{"formula": "PbSnO3/LaSc0.75In0.25O3 heterostructure (substrate: SrTiO3(001))", "xc": "an ML model of a dielectric-dependent hybrid with spin–orbit coupling", "remark": "this method failed a lab check", "electron barrier from the first layer into the second [eV]": 2.84}